According to ML-optB86b-vdW, the Ce3ZnS6(110) surface in Cmc2_1, No. 36 has a work function Φ of 4.74 eV. At the ML-r²SCAN level, the La3SnGe(010) surface in Cmmm, No. 65 shows a work function Φ of 2.65 eV.